Neural-network predictions for real and hypothetical materials (not simulated directly):

Calculations on the interface of In₀.₃₇₅Ga₀.₆₂₅As₀.₂₅Sb₀.₇₅ with aluminum antimonide (substrate: InP(001)) with ML-HSE06 + SOC (remark: this method failed a lab check) yield an electron barrier from the first layer into the second of 0.34 eV.
With ML-HSE06 + SOC, we obtain for the interface of Si₀.₇₅Ge₀.₁₅₆₂₅Sn₀.₀₉₃₇₅ with SiGe (Ge fraction 0.875) (substrate: AlP₀.₈₇₅Sb₀.₁₂₅(001)) (remark: this method failed a lab check) an electron barrier from the first layer into the second of 0.34 eV.
Calculations on the interface of InAsSb (Sb fraction 0.125) with AlGaSb (Al fraction 0.6875) (substrate: GaSb(001)) with ML-HSE06 + SOC (remark: this method failed a lab check) yield an electron barrier from the first layer into the second of 1.39 eV.
With ML-HSE06 + SOC, we obtain for the interface of Al₀.₃₇₅Ga₀.₆₂₅As₀.₄₃₇₅P₀.₅₆₂₅ with AlGaP (Al fraction 0.6875) (substrate: GaAs₀.₅₆₂₅P₀.₄₃₇₅(001)) (remark: this method failed a lab check) an electron barrier from the first layer into the second of -0.35 eV.
Calculations on the interface of Hg₀.₄₃₇₅Mg₀.₅₆₂₅S₀.₃₇₅Se₀.₆₂₅ with Al₀.₅₆₂₅Ga₀.₄₃₇₅As₀.₄₃₇₅Sb₀.₅₆₂₅ (substrate: MgSe₀.₈₇₅Te₀.₁₂₅(001)) with ML-HSE06 + SOC (remark: this method failed a lab check) yield an electron barrier from the first layer into the second of 1.01 eV.
Calculations on GaAs/In0.125Al0.5625Ga0.3125As0.625P0.375 on GaP(001) with ML-HSE06 + SOC (remark: this method failed a lab check) yield an electron barrier from the first layer into the second of -0.27 eV.
Calculations on the interface of InAsP (P fraction 0.375) with Al₀.₉₃₇₅Ga₀.₀₆₂₅As₀.₉₃₇₅Sb₀.₀₆₂₅ (substrate: InP(001)) with ML-HSE06 + SOC (remark: this method failed a lab check) yield an electron barrier from the first layer into the second of 0.66 eV.
With ML-HSE06 + SOC, we obtain for the interface of GaAs₀.₁₂₅P₀.₆₂₅Sb₀.₂₅ with AlAsSb (Sb fraction 0.125) (substrate: GaAs(110)) (remark: this method failed a lab check) an electron barrier from the first layer into the second of -0.31 eV.
With ML-HSE06 + SOC, we obtain for the interface of AlGaN (Al fraction 0.25) with Mg₀.₃₇₅Cd₀.₂₅Zn₀.₃₇₅O (substrate: AlN(0001)) (remark: this method failed a lab check) an electron barrier from the first layer into the second of -0.85 eV.
Calculations on ZnS0.25Se0.5625Te0.1875/Si0.25Ge0.75 on GaAs0.125P0.875(110) with ML-HSE06 + SOC (remark: this method failed a lab check) yield an electron barrier from the first layer into the second of -0.29 eV.
Calculations on the interface of Hg₀.₀₆₂₅Zn₀.₆₈₇₅Cd₀.₂₅Se with AlGaAs (Al fraction 0.9375) (substrate: Hg₀.₄₃₇₅Cd₀.₅₆₂₅S(001)) with ML-HSE06 + SOC (remark: this method failed a lab check) yield an electron barrier from the first layer into the second of 0.49 eV.
Calculations on the interface of InGaAs (In fraction 0.3125) with InAlAs (In fraction 0.0625) (substrate: GaSb(110)) with ML-HSE06 + SOC (remark: this method failed a lab check) yield an electron barrier from the first layer into the second of 0.91 eV.
With ML-HSE06 + SOC, we obtain for the interface of InGaAs (In fraction 0.5) with InAsP (P fraction 0.875) (substrate: GaSb(001)) (remark: this method failed a lab check) an electron barrier from the first layer into the second of 0.33 eV.
Calculations on the interface of InGaAs (In fraction 0.1875) with ZnCdS (Zn fraction 0.75) (substrate: GaAs(001)) with ML-HSE06 + SOC (remark: this method failed a lab check) yield an electron barrier from the first layer into the second of 0.19 eV.
Calculations on Al0.5625Ga0.4375P0.6875Sb0.3125/Ge on Ge(110) with ML-HSE06 + SOC (remark: this method failed a lab check) yield an electron barrier from the first layer into the second of -0.05 eV.
With ML-HSE06 + SOC, we obtain for Al0.75Ga0.25As/GaAs0.8125P0.1875 on InP(001) (remark: this method failed a lab check) an electron barrier from the first layer into the second of -0.36 eV.
With ML-HSE06 + SOC, we obtain for the interface of In₀.₁₈₇₅Al₀.₆₈₇₅Ga₀.₁₂₅As₀.₇₅Sb₀.₂₅ with gallium antimonide (substrate: InAs(001)) (remark: this method failed a lab check) an electron barrier from the first layer into the second of 0.05 eV.
Calculations on the interface of In₀.₆₈₇₅Ga₀.₃₁₂₅As₀.₅₆₂₅P₀.₄₃₇₅ with InAlAs (In fraction 0.3125) (substrate: In₀.₄₉₈Ga₀.₅₀₂As(001)) with ML-HSE06 + SOC (remark: this method failed a lab check) yield an electron barrier from the first layer into the second of 0.69 eV.
With ML-HSE06 + SOC, we obtain for the interface of indium antimonide with indium phosphide (substrate: GaAs(110)) (remark: this method failed a lab check) an electron barrier from the first layer into the second of 0.43 eV.
Calculations on In0.75Ga0.25As/In0.3125Al0.6875As0.375P0.625 on ZnS0.25Te0.75(110) with ML-HSE06 + SOC (remark: this method failed a lab check) yield an electron barrier from the first layer into the second of 0.74 eV.
With ML-HSE06 + SOC, we obtain for the interface of GaPSb (Sb fraction 0.1875) with Hg₀.₅₆₂₅Zn₀.₄₃₇₅S₀.₈₁₂₅Te₀.₁₈₇₅ (substrate: InAs₀.₈₁₂₅P₀.₁₈₇₅(001)) (remark: this method failed a lab check) an electron barrier from the first layer into the second of -0.52 eV.
With ML-HSE06 + SOC, we obtain for the interface of indium antimonide with Al₀.₀₆₂₅Ga₀.₉₃₇₅As₀.₃₁₂₅Sb₀.₆₈₇₅ (substrate: InAs(001)) (remark: this method failed a lab check) an electron barrier from the first layer into the second of -0.12 eV.
With ML-HSE06 + SOC, we obtain for the interface of In₀.₁₂₅Ga₀.₈₇₅As₀.₁₈₇₅Sb₀.₈₁₂₅ with indium arsenide (substrate: AlSb(001)) (remark: this method failed a lab check) an electron barrier from the first layer into the second of -0.56 eV.
With ML-HSE06 + SOC, we obtain for the interface of indium arsenide with In₀.₂₅Al₀.₇₅As₀.₆₂₅P₀.₃₇₅ (substrate: InP(001)) (remark: this method failed a lab check) an electron barrier from the first layer into the second of 0.83 eV.
Calculations on the interface of SiGe (Ge fraction 0.875) with SiGe (Ge fraction 0.03125) (substrate: Si₀.₉₀₆₂₅Sn₀.₀₉₃₇₅(001)) with ML-HSE06 + SOC (remark: this method failed a lab check) yield an electron barrier from the first layer into the second of -0.60 eV.
With ML-HSE06 + SOC, we obtain for the interface of In₀.₇₅Al₀.₁₈₇₅Ga₀.₀₆₂₅As with In₀.₁₈₇₅Al₀.₈₁₂₅As₀.₁₂₅Sb₀.₈₇₅ (substrate: InAs(001)) (remark: this method failed a lab check) an electron barrier from the first layer into the second of 1.15 eV.
Calculations on the interface of AlGaAs (Al fraction 0.625) with zinc selenide (substrate: In₀.₇₅Al₀.₂₅As(001)) with ML-HSE06 + SOC (remark: this method failed a lab check) yield an electron barrier from the first layer into the second of -0.22 eV.
With ML-HSE06 + SOC, we obtain for the interface of InGaP (In fraction 0.625) with GaPSb (Sb fraction 0.75) (substrate: InP(110)) (remark: this method failed a lab check) an electron barrier from the first layer into the second of 0.46 eV.
With ML-HSE06 + SOC, we obtain for the interface of InAlP (In fraction 0.875) with gallium arsenide (substrate: InP(001)) (remark: this method failed a lab check) an electron barrier from the first layer into the second of -0.25 eV.
With ML-HSE06 + SOC, we obtain for the interface of InGaAs (In fraction 0.25) with Al₀.₅Ga₀.₅As₀.₆₈₇₅Sb₀.₃₁₂₅ (substrate: Al₀.₆₈₇₅Ga₀.₃₁₂₅As(110)) (remark: this method failed a lab check) an electron barrier from the first layer into the second of 0.38 eV.
With ML-HSE06 + SOC, we obtain for Al0.0625Ga0.9375As/MgS on GaAs0.8125Sb0.1875(001) (remark: this method failed a lab check) an electron barrier from the first layer into the second of 0.60 eV.
With ML-HSE06 + SOC, we obtain for the interface of indium phosphide with Al₀.₅₆₂₅Ga₀.₄₃₇₅As₀.₃₇₅Sb₀.₆₂₅ (substrate: GaAs(110)) (remark: this method failed a lab check) an electron barrier from the first layer into the second of 0.23 eV.